- Mo (110) bonded to diamond-structured C (110): ML-r2SCAN+rVV10 (remark: this method failed a lab check) work of adhesion (at most twice the metal's surface energy) 5.6 J/m²
- Ta12Li12Ge3Si5B4 (P-6): ML-r2SCAN density 8.76 g/cm³